| Crystal | Symmetry | Theory | Remark | Result |
|---|---|---|---|---|
| cubic PbSe(100)/orthorhombic ZrGe2(010) stack | - | ML-r2SCAN+rVV10 | this method failed a lab check | work of interfacial separation 1.50 J m⁻² |
| HfBe3Au2I7F6 | C2/c | ML-r2SCAN and HSE06 | - | εs 7.7 |
| HgBaO2 | Pnma | ML-DFT (r2SCAN) | - | heat of formation -1.75 eV per atom |
| Sn16Cu3Zn2Na12K9 | Pmmn | ML-DFT (r2SCAN) | - | average lattice thermal conductivity κL at 300 K without isotope scattering (Boltzmann transport equation, r2SCAN) 0.49 W/m-K |